Within ML-r2SCAN+rVV10, TaON(11-1) [P2_1/c] on top of Sr3P2O8(0001) [R-3m] (remark: this method failed a lab check) is found to have a work per unit area to separate the interface into two free surfaces of 0.47 J/m².
Ni3N(0001) [P6_322] on top of HfO2(110) [Fm-3m] was studied in ML-r2SCAN+rVV10 (remark: this method failed a lab check), where its work per unit area to separate the interface into two free surfaces equals 1.91 J/m².
Ba2Nb5O9(001) [P4/mmm] on top of RbDyS2(11-20) [R-3m] was studied in ML-r2SCAN+rVV10 (remark: this method failed a lab check), where its work per unit area to separate the interface into two free surfaces equals 0.87 J/m².
CrCl3(0001) [R-3] on top of ZrO2(111) [Fm-3m] was studied in ML-r2SCAN+rVV10 (remark: this method failed a lab check), where its work per unit area to separate the interface into two free surfaces equals 0.31 J/m².